Surrogate-model predictions for known or invented materials (not first-principles results)

crystal  space group  functional  result
ThMn2Ge3C  Cm  ML-r2SCAN meta-GGA  mean-field critical temperature 809 K
K6RbTl5Re9Br33  C2/m  ML-r²SCAN+rVV10  slope of Eg versus pressure -65 meV/GPa